# Learned estimates of DFT results for real and hypothetical materials

[ML-r2SCAN+rVV10] Ca(111)/rock salt-structured TiN(110) (remark: this method failed a lab check): W_sep = 2.60 J m⁻²
[ML-r2SCAN meta-GGA] Be on InAs(001): specific interfacial energy = 1.54 J m⁻²
[ML-r2SCAN+rVV10] glassy Sb37Te63 (at.%) (remark: a learned potential made the glass): energy of formation from the elements = 0.01 eV atom⁻¹
[ML-HSE06 hybrid DFT] orthorhombic GaZr3N5 [Cmcm, #63]: ε∞ = 8.3
[ML-r2SCAN with HSE06 band edges] triclinic Hf2ZrOs3Ir3Al3 [P1, #1], Zn substituting for Ir (remark: further charges may be stable): transition level ε(0/-) measured from the VBM = 0.00 eV
[ML-r2SCAN+rVV10] FeTa2F12 [P-1], (101) surface, from the bulk band edges: ionization energy = 6.65 eV
[ML-r2SCAN meta-GGA] cubic ZrPtSi [F-43m, #216], temperature: 300: average lattice thermal conductivity κL at 300 K without isotope scattering (Boltzmann transport equation, r2SCAN) = 20.9 W/m-K
[ML-r2SCAN meta-GGA] tetragonal W11Mg4 (310) [P4_2/mnm, #136]: work function Φ = 4.05 eV
[ML-r2SCAN meta-GGA] hexagonal HfRu6P6 [P6/mmm, #191]: ΔHf = -0.66 eV atom⁻¹
[ML-r2SCAN meta-GGA] SrHfO3 [P212121], (110) surface: ionization energy = 5.17 eV
[ML-r2SCAN meta-GGA] tetragonal Pt3CuZn4 [I4/mmm, #139]: free-carrier plasma frequency = 6.95 eV
[an ML model of a learned potential] glassy Al2O3–Ta2O5–SiO2 (32.6 mol% Al2O3, 22.5 mol% Ta2O5, 45 mol% SiO2): dens. = 4.06 g/cm3
[ML-HSE06 hybrid DFT] Er2MgSe4 spinel, Li substituting for Mg (remark: further charges may be stable; 4f levels left out): transition level ε(0/-) measured from the VBM = 0.12 eV
[ML-r2SCAN meta-GGA] tetragonal BaAlGeF (110) [P4/nmm, #129]: work function Φ = 2.94 eV
[ML-r2SCAN meta-GGA] orthorhombic Al2ZrO5 (010) [Pnma, #62]: ionization energy = 7.44 eV
[ML-HSE06 hybrid DFT] monoclinic ZnBe13S15 [Cm, #8]: estimated energy band gap = 2.06 eV